Surrogate-model predictions for possibly hypothetical materials (not first-principles results):

ML-r2SCAN with HSE06 band edges predicts that a H$_{\mathrm{i}}$ center in YSrF$_{5}$ (space group C2/c) (at the chemical potential limit most favorable to the defect) (remark: further charges may be stable) has a formation energy ΔE$_{f}$ with the Fermi level at the center of the bandgap of 1.37 eV.
ML-r2SCAN with HSE06 band edges gives an O$_{\mathrm{i}}$ center in cubic gadolinium pyrogermanate (at the chemical potential limit most favorable to the defect) (remark: further charges may be stable) a formation energy ΔE$_{f}$ with the Fermi level at the center of the bandgap of 3.29 eV.
ML-r2SCAN with HSE06 band edges gives a F$_{\mathrm{O}}$ center in Cs$_{3}$YSb$_{2}$O$_{8}$ (space group P2$_{1}$) (at the chemical potential limit most favorable to the defect) (remark: further charges may be stable) a formation energy ΔE$_{f}$ with the Fermi level at the center of the bandgap of 0.42 eV.
ML-r2SCAN with HSE06 band edges gives a H$_{\mathrm{i}}$ center in AgLa$_{3}$SiS$_{7}$ (space group P6$_{3}$) (at the chemical potential limit most favorable to the defect) (remark: further charges may be stable) a formation energy ΔE$_{f}$ with the Fermi level at the center of the bandgap of 1.51 eV.
ML-r2SCAN with HSE06 band edges gives a V$_{\mathrm{Lu}}$ center in LuSr$_{2}$CaO$_{4}$F (space group I4/mcm) (at the chemical potential limit most favorable to the defect) (remark: further charges may be stable) a formation energy ΔE$_{f}$ with the Fermi level at the center of the bandgap of 0.23 eV.
ML-r2SCAN with HSE06 band edges gives Pt vacancy in PtSiSb (space group Pbca) (in the growth that favours it most) (remark: further charges may be stable) a formation energy ΔE$_{f}$ with the Fermi level at the center of the bandgap of 2.93 eV.
an ML model of the study of a defect (r2SCAN+rVV10, against HSE06's band edges) gives a Cu$_{\mathrm{i}}$ center in TiO$_{4}$ (space group P$\bar{4}$3n) (remark: further charges may be stable) a ΔH$_{f}$ of the defect at E$_{F}$ = E$_{VBM}$ + E$_{g}$/2 in its most favorable growth limit of 1.41 eV.
ML-r2SCAN+rVV10 with HSE06 band edges gives S vacancy in CuHg2BS4 (space group P-1) (in the growth that favours it most) (remark: further charges may be stable) a formation energy ΔE$_{f}$ with the Fermi level at the center of the bandgap of 0.88 eV.
an ML model of the study of a defect (r2SCAN, against HSE06's band edges, with one trapped carrier's self-interaction removed) gives a Li$_{\mathrm{Ga}}$ center in lithium gallate (LiGaO$_{2}$) (space group Cm) (remark: further charges may be stable) a ΔH$_{f}$ of the defect at E$_{F}$ = E$_{VBM}$ + E$_{g}$/2 in its most favorable growth limit of 2.37 eV.
an ML model of the study of a defect (r2SCAN+rVV10, against HSE06's band edges, with one trapped carrier's self-interaction removed) predicts that In on Cd's site in Cd4Te3Se (space group Pmm2) (remark: further charges may be stable) has a ΔH$_{f}$ of the defect at E$_{F}$ = E$_{VBM}$ + E$_{g}$/2 in its most favorable growth limit of -0.15 eV.
ML-r2SCAN with HSE06 band edges gives a N$_{\mathrm{Se}}$ center in MgGe$_{2}$Se$_{5}$ (space group Cc) (at the chemical potential limit most favorable to the defect) (remark: further charges may be stable) a formation energy ΔE$_{f}$ with the Fermi level at the center of the bandgap of 2.33 eV.
ML-r2SCAN with HSE06 band edges predicts that a Tm$_{\mathrm{Ca}}$ center in dicalcium silicate (Ca$_{2}$SiO$_{4}$) (space group Pnma) (at the chemical potential limit most favorable to the defect) (remark: further charges may be stable) has a formation energy ΔE$_{f}$ with the Fermi level at the center of the bandgap of -0.97 eV.
ML-r2SCAN with HSE06 band edges gives a Cr$_{\mathrm{W}}$ center in WY$_{6}$O$_{12}$ (space group R$\bar{3}$) (at the chemical potential limit most favorable to the defect) (remark: further charges may be stable) a formation energy ΔE$_{f}$ with the Fermi level at the center of the bandgap of 0.88 eV.
an ML model of the study of a defect (r2SCAN+rVV10, against HSE06's band edges) gives a H$_{\mathrm{i}}$ center in InMg$_{2}$AgSe$_{4}$ (space group Cm) (remark: further charges may be stable) a ΔH$_{f}$ of the defect at E$_{F}$ = E$_{VBM}$ + E$_{g}$/2 in its most favorable growth limit of 1.20 eV.
ML-r2SCAN with HSE06 band edges gives a Br$_{\mathrm{Se}}$ center in ordered Cd$_{0.25}$Zn$_{0.75}$Se (space group P$\bar{4}$3m) (at the chemical potential limit most favorable to the defect) (remark: further charges may be stable) a formation energy ΔE$_{f}$ with the Fermi level at the center of the bandgap of 0.07 eV.
ML-r2SCAN+rVV10 with HSE06 band edges gives a Se$_{\mathrm{Te}}$ center in CdAg$_{2}$GeTe$_{2}$Se$_{2}$ (space group C2) (at the chemical potential limit most favorable to the defect) (remark: further charges may be stable) a formation energy ΔE$_{f}$ with the Fermi level at the center of the bandgap of 0.00 eV.
ML-r2SCAN with HSE06 band edges gives an Al$_{\mathrm{Ti}}$ center in Ti$_{3}$GeTeAs$_{6}$O$_{20}$ (space group P4/mbm) (at the chemical potential limit most favorable to the defect) (remark: further charges may be stable) a formation energy ΔE$_{f}$ with the Fermi level at the center of the bandgap of 0.37 eV.
ML-r2SCAN with HSE06 band edges predicts that S vacancy in AgTlS2 (space group I-42d) (in the growth that favours it most) (remark: further charges may be stable) has a formation energy ΔE$_{f}$ with the Fermi level at the center of the bandgap of 0.81 eV.
ML-r2SCAN with HSE06 band edges predicts that Mg on Sc's site in BaSc2Si3O10 (space group P21/m) (in the growth that favours it most) (remark: further charges may be stable) has a formation energy ΔE$_{f}$ with the Fermi level at the center of the bandgap of -0.42 eV.
ML-r2SCAN+rVV10 with HSE06 band edges predicts that a V$_{\mathrm{Rb}}$ center in SnRbAs (space group P6$_{3}$mc) (at the chemical potential limit most favorable to the defect) (remark: further charges may be stable) has a formation energy ΔE$_{f}$ with the Fermi level at the center of the bandgap of 0.17 eV.
an ML model of the study of a defect (r2SCAN+rVV10, against HSE06's band edges) gives Eu on Hg's site in HgMg2O3 (space group Cc) (remark: further charges may be stable) a ΔH$_{f}$ of the defect at E$_{F}$ = E$_{VBM}$ + E$_{g}$/2 in its most favorable growth limit of 0.49 eV.
an ML model of the study of a defect (r2SCAN+rVV10, against HSE06's band edges) gives a Cl$_{\mathrm{Se}}$ center in SiSeS (space group P2$_{1}$/c) (remark: further charges may be stable) a ΔH$_{f}$ of the defect at E$_{F}$ = E$_{VBM}$ + E$_{g}$/2 in its most favorable growth limit of 1.33 eV.
ML-r2SCAN with HSE06 band edges predicts that a V$_{\mathrm{O}}$ center in Y$_{25}$PO$_{40}$ (space group C2) (at the chemical potential limit most favorable to the defect) (remark: further charges may be stable) has a formation energy ΔE$_{f}$ with the Fermi level at the center of the bandgap of 0.11 eV.
ML-r2SCAN with HSE06 band edges gives a Ge$_{\mathrm{Be}}$ center in Be$_{8}$Ge$_{8}$BiAs$_{3}$P$_{12}$ (space group C2) (at the chemical potential limit most favorable to the defect) (remark: further charges may be stable) a formation energy ΔE$_{f}$ with the Fermi level at the center of the bandgap of 1.12 eV.
ML-r2SCAN with HSE06 band edges predicts that a La$_{\mathrm{i}}$ center in Nb$_{6}$Y$_{5}$La$_{7}$O$_{32}$ (space group Cm) (at the chemical potential limit most favorable to the defect) (remark: further charges may be stable) has a formation energy ΔE$_{f}$ with the Fermi level at the center of the bandgap of 3.13 eV.
an ML model of the study of a defect (r2SCAN, against HSE06's band edges) gives a Ge$_{\mathrm{Se}}$ center in GaBe$_{2}$CuSe$_{4}$ (space group I$\bar{4}$2m) (remark: further charges may be stable) a ΔH$_{f}$ of the defect at E$_{F}$ = E$_{VBM}$ + E$_{g}$/2 in its most favorable growth limit of 2.35 eV.
ML-r2SCAN with HSE06 band edges predicts that a Cd$_{\mathrm{i}}$ center in Hg$_{3}$Cd$_{3}$Zn$_{2}$Se$_{8}$ (space group C2) (at the chemical potential limit most favorable to the defect) (remark: further charges may be stable) has a formation energy ΔE$_{f}$ with the Fermi level at the center of the bandgap of 0.85 eV.
ML-r2SCAN with HSE06 band edges gives an As$_{\mathrm{Se}}$ center in copper zinc germanium selenide (Cu$_{2}$ZnGeSe$_{4}$) (space group I$\bar{4}$2m) (at the chemical potential limit most favorable to the defect) (remark: further charges may be stable) a formation energy ΔE$_{f}$ with the Fermi level at the center of the bandgap of 0.95 eV.
ML-r2SCAN with HSE06 band edges gives a F$_{\mathrm{O}}$ center in GaLu$_{3}$O$_{6}$ (space group Cmc2$_{1}$) (at the chemical potential limit most favorable to the defect) (remark: further charges may be stable) a formation energy ΔE$_{f}$ with the Fermi level at the center of the bandgap of -0.13 eV.
an ML model of the study of a defect (r2SCAN, against HSE06's band edges, with one trapped carrier's self-interaction removed) gives an Al$_{\mathrm{Mg}}$ center in spinel magnesium orthogermanate (remark: further charges may be stable) a ΔH$_{f}$ of the defect at E$_{F}$ = E$_{VBM}$ + E$_{g}$/2 in its most favorable growth limit of -0.51 eV.
an ML model of the study of a defect (r2SCAN, against HSE06's band edges, with one trapped carrier's self-interaction removed) predicts that an As$_{\mathrm{Se}}$ center in ordered Ge$_{0.5}$Si$_{0.5}$Se$_{2}$ (space group I$\bar{4}$) (remark: further charges may be stable) has a ΔH$_{f}$ of the defect at E$_{F}$ = E$_{VBM}$ + E$_{g}$/2 in its most favorable growth limit of 1.14 eV.
ML-r2SCAN with HSE06 band edges predicts that a N$_{\mathrm{S}}$ center in CuSrSbS$_{3}$ (space group P2$_{1}$/m) (at the chemical potential limit most favorable to the defect) (remark: further charges may be stable) has a formation energy ΔE$_{f}$ with the Fermi level at the center of the bandgap of 2.39 eV.